Surrogate-model predictions for known or invented materials (not first-principles results):

| Crystal | Space group | Case | Functional | Remark | Result |
|---|---|---|---|---|---|
| NiMn$_{2}$S$_{4}$ | Fd$\bar{3}$m | - | ML-DFT-r2SCAN | - | unscreened free-carrier plasma energy ħω_p 2.4 eV |
| YPtP | P-6m2 | - | ML-DFT-r2SCAN | - | lowest bulk plasmon energy 16 eV |
| K$_{8}$Sr$_{9}$Ca$_{3}$Br$_{8}$F$_{24}$ | R$\bar{3}$ | - | ML-r²SCAN+rVV10 shifted to the HSE06 gap | - | index of refraction at 589 nm 1.6 |
| YZr$_{3}$Sc$_{2}$Ga$_{3}$ | R$\bar{3}$ | - | ML-DFT-r2SCAN | - | elastic constant C$_{44}$ 45 GPa |
| AlTaO$_{4}$ | C2/m | $\mathrm{W_{Ta}}$ defect | ML-DD-RSH-CAM | further charges may be stable | (+/0) charge transition level below the CBM 2.4 eV |
| VCuZnAl | Pnnn | - | ML-DFT-r2SCAN | - | imaginary part of the interband dielectric function at 5 eV 12 |
| MgAu$_{2}$Ag | Cmcm | - | ML-DFT-r2SCAN | - | Re(ε) at 633 nm -21 |
| CaNi$_{2}$Li$_{3}$ | Cmcm | - | ML-DFT-r2SCAN | - | ρλ along the worst axis 35 ×10⁻¹⁶ Ω m² |
| VZn$_{2}$Ir$_{6}$Pt$_{2}$ | I4mm | - | ML-DFT-r2SCAN | - | R(450 nm) 68 % |
| Ca$_{4}$ZrN$_{4}$ | P$\bar{1}$ | - | ML-DFT-HSE06 | - | predicted E$_{g}$ (direct) 2.3 eV |
| Ta$_{2}$Nb$_{5}$Ga$_{6}$ | R$\bar{3}$m | - | ML-DFT-r2SCAN | - | width of the hyperbolic frequency range 0.00 eV |
| KLa$_{7}$Se$_{7}$Br$_{8}$F$_{4}$ | P2$_{1}$/c | - | ML-DFT-r2SCAN | - | predicted E$_{g}$ (direct) 1.6 eV |